Machine-learning estimates, not calculations

With estimated HSE, we obtain for Y migration by the interstitial mechanism in HfO2 (P21/c) (monoclinic, charge +3) a migration barrier of 2.36 eV.

With ML-predicted HSE, we obtain for the (Re_C–N_i) defect complex in 4H-CSi a pair binding energy for neutral defects (positive if bound) of 2.18 eV.

With estimated HSE, we obtain for the (W_Zr–Be_i) defect complex in monoclinic O2Zr (remark: shallow levels aren't counted) a trap level Et − Ev (2−/1−) of 4.93 eV.